These calculated values have been blurred a little, so none is exact

* o-HfO2 (Pca21), substitutional Si on the Hf sublattice beside a N atom occupying an O site: approximate HSE06 (remark: some electrons of N_O–Si_Hf(-2) may be the host's own) binding energy (positive if they attract) (N_O(-1) + Si_Hf(-1) → N_O–Si_Hf(-2)) 0.13 eV